Compound & Functional & Remark & Density (d) [g/cm³] \\
\hline
amorphous Ir67Ge33 oxide & ML-r2SCAN+rVV10 & a learned potential made the glass & 6.93 \\